Surrogate-model predictions for materials that may not exist (not calculations):

| Formula | Symmetry | Method | Remark | Result |
|---|---|---|---|---|
| cubic PbS(111)/α-CaF₂(110) junction | - | ML-r²SCAN+rVV10 with HSE06 band edges | - | Ev(PbS) - Ev(CaF₂) 5.18 eV |
| NaPaBrCl₄ | C2/m, #12 | ML-r²SCAN+rVV10 | - | conduction-band effective mass 18.0 m0 |
| NiGeP₄O₁₂ | Pnma, #62 | ML-r²SCAN+U and HSE06 | - | static dielectric constant ε0 6.54 |
| In₀.₂₅Al₀.₆₂₅Ga₀.₁₂₅N/InₓAl₁₋ₓN (x = 0.3125) interface on a (0001) GaN substrate | - | ML-HSE06+SOC | this method failed a lab check | Ec(In₀.₃₁₂₅Al₀.₆₈₇₅N) - Ec(In₀.₂₅Al₀.₆₂₅Ga₀.₁₂₅N) -0.18 eV |